Approximate values from a learned model for real and hypothetical materials (not simulated directly)

crystal & functional & remark & effective metal work function [eV] \\
\hline
crystalline ZrAlC$_2$/Al$_2$O$_3$ stack & ML-r2SCAN & a learned potential made the glass; this method failed a lab check & 3.54 \\
Zn3Cu on amorphous ZrO2 with 4.5 O/nm² between them & ML-r2SCAN & a learned potential made the glass; this method failed a lab check & 4.47 \\
largely disordered Rh$_3$Y/ZrO$_2$ stack, interfacial oxygen 4.5 nm⁻² & ML-r2SCAN & a learned potential made the glass; this method failed a lab check & 4.43 \\
TiY on amorphous ZrO2 with 2 O/nm² between them & ML-r2SCAN & a learned potential made the glass; this method failed a lab check & 3.50 \\